Machine-learning estimates, not calculations

* Al(111) on N-ended TaN(0001) (tungsten carbide structure): ML-predicted r2SCAN+rVV10 (remark: this method has passed no lab check, and failed one on pairs that react) ideal work of separation (W_sep) 4.31 J m⁻²
* Ru2B3(10-12) deposited on TiSb2(110): ML-predicted r2SCAN+rVV10 separation work 3.13 J m⁻²
* β-Co(100) deposited on Sc2O2S(0001): ML-predicted r2SCAN+rVV10 (remark: this method failed a lab check: work of separation) separation work 1.34 J m⁻²
* Im-3m V(100) on F-43m ZnS(110): ML-predicted r2SCAN+rVV10 (remark: this method failed a lab check: work of separation) separation work 2.38 J m⁻²
* Fm-3m ThP(100) on Cmcm TaB(010): ML-predicted r2SCAN+rVV10 separation work 2.98 J m⁻²
* Co2MnGa(110) deposited on In(001): ML-predicted r2SCAN+rVV10 separation work 2.12 J m⁻²
* NiAs(10-10) deposited on CaPtO3(110): ML-predicted r2SCAN+rVV10 (remark: this method failed a lab check: work of separation) separation work 2.21 J m⁻²
* GdAlO3(001) deposited on LiTa3O8(110): ML-predicted r2SCAN+rVV10 separation work 1.94 J m⁻²
* Ta2Se(001) deposited on PtS(101): ML-predicted r2SCAN+rVV10 (remark: this method failed a lab check: work of separation) separation work 0.72 J m⁻²
* Be(0001) coating on NaTaO3(001) (orthorhombic perovskite structure): ML-predicted r2SCAN+rVV10 (remark: this method failed a lab check: a work of adhesion's change between two substrates) ideal work of separation (W_sep) 0.88 J m⁻²
* RbTbSe2(0001) deposited on HfS2(0001): ML-predicted r2SCAN+rVV10 separation work 0.33 J m⁻²
* TaN(11-20) (P-6m2) deposited on Fe(110): ML-predicted r2SCAN+rVV10 separation work 3.75 J m⁻²
* InBi(001) deposited on Nb3Al2C(110): ML-predicted r2SCAN+rVV10 separation work 1.8 J m⁻²
* Ce(111) coating on TaC(001) (rock salt structure): ML-predicted r2SCAN+rVV10 (remark: this method has passed no lab check, and failed one on pairs that react) ideal work of separation (W_sep) 2.76 J m⁻²
* tetragonal BaTiO3(100) deposited on Nd2O2Se(01-11): ML-predicted r2SCAN+rVV10 separation work 1.55 J m⁻²
* PtTe2(0001) deposited on PtSe2(0001): ML-predicted r2SCAN+rVV10 separation work 0.34 J m⁻²
* Er(0001) deposited on ZnO(10-10): ML-predicted r2SCAN+rVV10 (remark: this method failed a lab check: work of separation) separation work 3.04 J m⁻²
* TbTe(100) deposited on NaBr(100): ML-predicted r2SCAN+rVV10 (remark: this method failed a lab check: work of separation) separation work 0.5 J m⁻²
* Sn(110) deposited on PdGe(101): ML-predicted r2SCAN+rVV10 separation work 1.77 J m⁻²
* Pd3Sn(100) deposited on Co2AlSi2(01-11): ML-predicted r2SCAN+rVV10 separation work 3.61 J m⁻²
* Ti2AlN(0001) deposited on Hf3Si2(111): ML-predicted r2SCAN+rVV10 separation work 4.27 J m⁻²
* P63/mmc TiSe(10-10) on I-42d CdGeAs2(110): ML-predicted r2SCAN+rVV10 (remark: this method failed a lab check: work of separation) separation work 0.85 J m⁻²
* LuS(100) deposited on YNiSb(110): ML-predicted r2SCAN+rVV10 (remark: this method failed a lab check: work of separation) separation work 1.47 J m⁻²
* NbB(010) deposited on SnO2(101): ML-predicted r2SCAN+rVV10 (remark: this method failed a lab check: work of separation) separation work 4.19 J m⁻²